Provenance: each value below was estimated by a machine-learned model emulating the named method, and none was calculated or measured. Some random noise has been added.

The surrogate r2SCAN number for the relaxed work of adhesion of the NiAl(110)/Sc-terminated ScB2(11-21) (aluminium diboride structure) interface after the addition of 13.1 atoms of sulfur per square nanometre (remark: not checked against measurements) is 2.15 J m-2.
Within surrogate r2SCAN+rVV10, the relaxed separation energy per unit area for K(110) in contact with LaB6(111) (calcium hexaboride structure) across an interface containing 3.50 ML of zirconium (remark: this method has passed no lab check, and failed one on pairs that react) comes to 0.8 J m-2.
The surrogate r2SCAN number for the relaxed work of separation (impurity left on the energetically preferred surface) of NbB(111) (CrB structure) coated with Zn(0001), with titanium at an areal density of 8.5 nm^-2 at the boundary (remark: not checked against measurements) is about 3.06 J m-2.
For reference, the surrogate r2SCAN relaxed separation energy per unit area for a film of Cr(110) on SiO2(101) (α-cristobalite structure) with boron at a dose of 5.7e14 cm^-2 at the interface (remark: not checked against measurements) is about 0.0 J m-2.
With the surrogate r2SCAN functional, the relaxed work of separation (impurity left on the energetically preferred surface) for Ag(111)/Pd2Si(11-21) (Fe2P structure) with 8.5 chlorine atoms per square nanometre between film and substrate (remark: not checked against measurements) works out to 0.57 J m-2.
The surrogate r2SCAN work of adhesion (energy per area to part the interface into relaxed surfaces, leaving the impurity where the energy is lower) for the Ni(001)/Al2O3(11-20) (corundum structure) junction incorporating an amount of phosphorus equivalent to 0.42 ML (remark: not checked against measurements) is 0.5 J m-2.
Result for ZrO2(111) (baddeleyite structure) covered first with 4.0 atoms of fluorine per square nanometre and then with Na(110) (remark: this method failed a lab check: a work of adhesion's change between two substrates), surrogate r2SCAN+rVV10 level, work of separation (relaxed, with the impurity staying on whichever surface gives the lower energy): 1.2 J m-2.
Density functional theory with surrogate r2SCAN puts the work of separation (relaxed, with the impurity staying on whichever surface gives the lower energy) for Sb(0001)/B-terminated ScB2(11-21) (aluminium diboride structure) with fluorine at 2.00 monolayer coverage between film and substrate (remark: not checked against measurements) at 0.1 J m-2.
Q: What is the surrogate r2SCAN relaxed interfacial work of separation for the Ti(0001)-on-ZnF2(100) (rutile structure) interface carrying 6.8 atoms/nm² of zirconium (remark: not checked against measurements)? A: about 2.39 J m-2.
If you need the work of separation after relaxation for an overlayer of Co(0001) on SiO2(0001) (quartz structure) with 4.9e14 atoms/cm² of hydrogen at the buried interface (remark: this method failed a lab check: a work of adhesion's change between two substrates), surrogate r2SCAN+rVV10 gives 0.4 J m-2.
Q: What is the surrogate r2SCAN relaxed work of separation (impurity left on the energetically preferred surface) for the Sn(100)/CoSi(110) (FeSi structure) interface after the addition of oxygen at a coverage of 1.38 ML (remark: not checked against measurements)? A: 1.3 J m-2.
Our surrogate r2SCAN+rVV10 estimate of the relaxed work of separation for Cu(111) deposited over chlorine at 8.1 atoms per nm² on MoO3(100) (molybdite structure) (remark: this method failed a lab check: a work of adhesion's change between two substrates) is 0.4 J m-2.
The table lists the surrogate r2SCAN+rVV10 work of separation (relaxed separated slabs minus the joined interface, per unit area, with the impurity on its preferred side) for Al(111) in contact with Zr-terminated ZrB2(0001) (aluminium diboride structure) across an interface containing 6.6 atoms of magnesium per square nanometre (remark: this method has passed no lab check, and failed one on pairs that react) as 2.68 J m-2.
With the surrogate r2SCAN functional, the separation energy per unit area (after relaxation, impurity kept on the side that minimizes the energy) for RuAl(110) deposited over aluminum at an areal density of 9.6 nm^-2 on MoB2(10-14) (rhombohedral MoB2 structure) (remark: not checked against measurements) works out to 2.41 J m-2.
Going by surrogate r2SCAN, the relaxed film-substrate work of separation for Co(0001) on TiC(110) (rock salt structure) with 6.6 nitrogen atoms per square nanometre where the two meet (remark: not checked against measurements) should be 3.8 J m-2.
If you need the relaxed separation work (lower of the values for leaving the impurity on the film or on the substrate) for In(101) on VC(110) (rock salt structure) with 8.3e14 atoms/cm² of magnesium where the two meet (remark: not checked against measurements), surrogate r2SCAN gives 1.4 J m-2.
Q: What is the surrogate r2SCAN+rVV10 relaxed work of adhesion for Sb(0001) on Zr-terminated ZrB2(0001) (aluminium diboride structure) with 10.6 chromium atoms per square nanometre between them (remark: this method has passed no lab check, and failed one on pairs that react)? A: about 3.09 J m-2.
